Surrogate-model predictions

- Ge(100) with a PtSn(10-10) overlayer: surrogate r2SCAN+rVV10 (remark: this method failed a lab check: work of separation) work of separation 1.89 J/m²
- ζ-Fe2N-structured V2C(110)/Sr(001) interface: surrogate r2SCAN+rVV10 (remark: this method has passed no lab check, and failed one on pairs that react) work of separation 2.01 J/m²
- Ba2OTe(001) with a Lu2WO6(101) overlayer: surrogate r2SCAN+rVV10 work of separation 0.95 J/m²
- SrMg2Sb2(10-11) with a WTe2(001) overlayer: surrogate r2SCAN+rVV10 (remark: this method failed a lab check: work of separation) work of separation 0.31 J/m²
- Lu(10-10) with a VTc(100) overlayer: surrogate r2SCAN+rVV10 work of separation 4.47 J/m²
- TaSi2(0001) with a PdTe(10-10) overlayer: surrogate r2SCAN+rVV10 work of separation 2.21 J/m²
- Pd16S7(110) with a Ti(0001) overlayer: surrogate r2SCAN+rVV10 work of separation 4.63 J/m²
- BaF2(110) with a Sr(0001) overlayer: surrogate r2SCAN+rVV10 (remark: this method failed a lab check: work of separation) work of separation 0.4 J/m²
- ZrTe(11-20) with a Ti(0001) overlayer: surrogate r2SCAN+rVV10 work of separation 2.78 J/m²
- YN(100) with a TiTc(110) overlayer: surrogate r2SCAN+rVV10 (remark: this method failed a lab check: work of separation) work of separation 1.96 J/m²
- Mg2Sn(110) with a BaSnO3(110) overlayer: surrogate r2SCAN+rVV10 work of separation 1.91 J/m²
- MnPS3(001) with a TaN(10-10) [P-62m] overlayer: surrogate r2SCAN+rVV10 (remark: this method failed a lab check: work of separation) work of separation 1.83 J/m²
- Li2S(111) with a NaYS2(0001) overlayer: surrogate r2SCAN+rVV10 work of separation 0.69 J/m²
- SrRuO3(010) with a Rh2P(100) overlayer: surrogate r2SCAN+rVV10 work of separation 3.53 J/m²
- I-42m Cu2ZnSiTe4(001) on I-43m Ca4Al6O13(100): surrogate r2SCAN+rVV10 work of separation 0.56 J/m²
- NbIr3(110) with a MnIr(112) overlayer: surrogate r2SCAN+rVV10 work of separation 6.2 J/m²